# Machine-learning estimates for known or invented materials

[ML-r2SCAN+rVV10 and r2SCAN] Li2CaI4 (P4122): conduction-band Fröhlich electron–phonon coupling constant = 3.23
[ML-r2SCAN meta-GGA] Gd2Pd2Al (Immm): real permittivity ε′ at 633 nm = -5.9
[ML-PBEsol+U] Cr2ZnRhO6 (P21/c): integrated intensity of the strongest infrared absorption band = 1138 km/mol
[ML-HSE06 hybrid DFT] SrYAgTe3 (P2/c): refractive index = 2.74
[ML-r2SCAN meta-GGA] CaYCuSeS2 (Cmcm), at 300 K: heat-capacity-weighted relative anharmonic linewidth (% of phonon frequency) = 2.93
[ML-r2SCAN meta-GGA] BaTe2O5 (P21/c): frequency of the highest phonon mode = 784 cm^-1
[ML-r2SCAN+rVV10 shifted to the HSE06 gap] SrCaNbGaBr6 (C2/c): theoretical maximum power conversion efficiency of a 0.5 μm thick solar cell from direct absorption = 12.5 %
[ML-r2SCAN meta-GGA] Sm3Rh2Ga2 (Cmcm): Im ε_inter at ħω = 0.5 eV = 75
[ML-r2SCAN meta-GGA] CuNi4Ga4 (I4/mmm): bare intraband plasma frequency ħω_p = 6.21 eV
[ML-r2SCAN+rVV10 and r2SCAN] CdGaBr3 (P21/m): wavenumber of the highest-lying longitudinal polar phonon = 213 cm^-1
[ML-r2SCAN+U] La2U2VSnO11 (R3): electron effective mass along the c axis = 15.1 mₑ
[ML-r2SCAN with HSE06 band edges] WRh3/diamond(111) Schottky junction (remark: this method failed a lab check): hole barrier height = 1.07 eV